Estimates for ideal, clean interfaces

## Cmcm NiB(010) on Cmcm BaPd(010)
ML-predicted r2SCAN+rVV10 results
ideal work of separation: 1.35 J/m²

## P-6m2 WC(11-20) on Pm-3n W(100)
ML-predicted r2SCAN+rVV10 results
ideal work of separation: 5.99 J/m²

## monoclinic NbTe2(10-1)/pyrochlore Bi2Ir2O7(100)
ML-predicted r2SCAN+rVV10 results
ideal work of separation: 0.61 J/m²

## monoclinic Nb2O5(100)/wurtzite-derived Mg2PN3(100)
ML-predicted r2SCAN+rVV10 results
ideal work of separation: 2.2 J/m²